Estimates for ideal, clean interfaces

film of hexagonal NaO (10$\bar{1}$0) on TiO$_{2}$ (100) [P4$_{2}$/mnm]
functional: surrogate r2SCAN+rVV10
work of separation: 1.17 J/m²

film of rhombohedral Ni$_{3}$C (01$\bar{1}$2) on bcc Ta (110)
functional: surrogate r2SCAN+rVV10
work of separation: 4.91 J/m²

film of cubic ScPd$_{3}$ (100) on cubic YPt$_{3}$ (100)
functional: surrogate r2SCAN+rVV10
work of separation: 5.24 J/m²

P63/mmc Ti2AlN(10-10) on P-6m2 MoC(10-10)
functional: surrogate r2SCAN+rVV10
work of separation: 3.06 J/m²

film of rhombohedral Bi$_{3}$Se$_{4}$ (0001) on rhombohedral ZnSnF$_{6}$ (01$\bar{1}$2)
functional: surrogate r2SCAN+rVV10
remark: this method failed a lab check: work of separation
work of separation: 0.3 J/m²

film of fcc Au (111) on orthorhombic CoGe$_{2}$ (201)
functional: surrogate r2SCAN+rVV10
work of separation: 2.02 J/m²

P4/mmm NbRu(111) on Pm-3m ThRh3(100)
functional: surrogate r2SCAN+rVV10
work of separation: 5.47 J/m²

film of orthorhombic W$_{2}$C (010) on trigonal SrZn$_{2}$P$_{2}$ (0001)
functional: surrogate r2SCAN+rVV10
remark: this method failed a lab check: work of separation
work of separation: 2.63 J/m²

film of tetragonal YSi$_{2}$ (001) on cubic LaS (100)
functional: surrogate r2SCAN+rVV10
work of separation: 1.7 J/m²

film of rhombohedral Ni$_{3}$Se$_{2}$ (10$\bar{1}$1) on cubic antiperovskite Ca$_{3}$PN (100)
functional: surrogate r2SCAN+rVV10
remark: this method failed a lab check: work of separation
work of separation: 1.24 J/m²

P4/mbm Mo3B2(100) on Fd-3m LiZn(100)
functional: surrogate r2SCAN+rVV10
work of separation: 3.15 J/m²

film of orthorhombic Ta$_{5}$B$_{6}$ (111) on hexagonal NbN (10$\bar{1}$0)
functional: surrogate r2SCAN+rVV10
work of separation: 2.6 J/m²